Estimated by a model fitted to DFT

At the surrogate r2SCAN+rVV10 level, Fm-3m ZrN(100) on P63/mmc PtSb(10-10) shows an ideal work of separation (W_sep) of 1.44 J m⁻².
According to surrogate r2SCAN+rVV10, cubic RbF (100) covered by stannite-type Ag2ZnSnS4 (110) has an ideal work of separation (W_sep) of 0.28 J m⁻².